Estimates for ideal, clean interfaces

formula	method	remark	W$_{sep}$ [J/m²]
molybdenum mononitride (11$\bar{2}$0) grown on aluminum(110)	ML-r2SCAN+rVV10	-	3.28
Cu2SnTe3(121)/RbLaS2(0001)	ML-r2SCAN+rVV10	this method failed a lab check: work of separation	0.32
P63/mmc Ti3Al(10-10) on Imm2 Cu2SnTe3(121)	ML-r2SCAN+rVV10	-	2.76
Ba$_{3}$P$_{4}$(010) grown on rubidium selenide (110)	ML-r2SCAN+rVV10	-	0.6
erbium(10$\bar{1}$0) grown on zirconium dihydride (112)	ML-r2SCAN+rVV10	-	2.33
aluminum(111) grown on CaIn$_{2}$P$_{2}$(0001)	ML-r2SCAN+rVV10	this method failed a lab check: work of separation	1.55
calcium(100) grown on calcium iodide (0001)	ML-r2SCAN+rVV10	this method failed a lab check: work of separation	0.18
MgAu(111) grown on YbPd(111)	ML-r2SCAN+rVV10	-	3.01
potassium(111) grown on Cu$_{2}$HgSiS$_{4}$(010)	ML-r2SCAN+rVV10	this method failed a lab check: work of separation	0.88
ZrW$_{2}$(110) grown on TaMoN(001)	ML-r2SCAN+rVV10	-	3.14
TiRe(100) grown on CuAl(11$\bar{2}$)	ML-r2SCAN+rVV10	-	4.28
platinum(110) grown on rubidium oxide (110)	ML-r2SCAN+rVV10	this method failed a lab check: work of separation	1.65